compound	space group	case	theory	remark	result
Mg10Mn3O16	C2/m	(001) surface, from the bulk band edges	ML-hybrid DFT (HSE06)	-	ionization energy 7.12 eV
orthorhombic PdS₃Th	Pnma, #62	-	ML-DFT (r2SCAN)	-	shear modulus 32.6 GPa
monoclinic CoO₁₂P₄Rb₂	Cc, #9	-	ML-r2SCAN+U	-	bulk modulus 39.0 GPa
β-Ga₂O₃(001) covered by Pd₂Si	-	-	ML-r2SCAN with HSE06 band edges	this method failed a lab check	electron barrier 0.65 eV
tetragonal P₄Se₄	I-42m, #121	point defect V(P)	ML-r2SCAN with HSE06 band edges	further charges may be stable	transition level above valence band (0/-1) 0.93 eV
Zr3O3N2	Ibam	-	ML-hybrid DFT (HSE06)	-	estimated band gap 3.77 eV
triclinic MnO₂₄Sc₇Y₈	P-1, #2	-	ML-DFT (r2SCAN)	-	energy of formation -3.76 eV/atom
VO(PO4)	Pnma	(101) surface	ML-DFT (r2SCAN)	-	ionization energy 7.91 eV
monoclinic BaS₆Sn₃	P2₁/m, #11	point defect Sb(S), growth conditions most conducive to defect formation	ML-r2SCAN+rVV10 with HSE06 band edges	further charges may be stable	formation energy with Fermi level in mid gap 1.26 eV
KTaO₃/Sr₀.₅Pb₀.₅Sn₀.₅Ti₀.₅O₃ on KNbO₃(001)	-	-	an ML model of a dielectric-dependent hybrid+SOC	this method failed a lab check	hole barrier from the first layer into the second -0.90 eV
monolayer Sb2Te3 on VN(100)	-	-	ML-r2SCAN+rVV10	-	unrelaxed work of separation 0.54 J/m²
rhombohedral BaBr₆Na₂Pb	R3, #146	-	ML-hybrid DFT (HSE06)	-	estimated band gap 4.72 eV
orthorhombic ordered CuTe₀.₇₅Se₀.₂₅	Pmm2, #25	point defect V(Cu)×, copper chemical potential at its upper limit	ML-DFT (r2SCAN)	-	defect formation energy 0.56 eV
Fr2Li14Pb3O14	Immm	Li on Fr's site, in the growth that favours it most	ML-r2SCAN with HSE06 band edges	further charges may be stable	formation energy with Fermi level in mid gap 1.25 eV
In₀.₈₇₅Ga₀.₁₂₅P₀.₆₈₇₅Sb₀.₃₁₂₅/Al₀.₁₈₇₅In₀.₈₁₂₅As on InP(001)	-	-	ML-HSE06+SOC	this method failed a lab check	electron barrier from the first layer into the second -0.19 eV
Zn2HfO4	C2/m	interstitial S	an ML model of the study of a defect (r2SCAN, against HSE06's band edges)	further charges may be stable	defect's formation energy in mid-gap, under the growth that favours it 2.94 eV